Surrogate-model predictions for real and hypothetical materials (not calculations).

ML-r²SCAN+rVV10 predicts that Rb2SP2 (Fmmm) has an effective hole mass of 1.28 mₑ.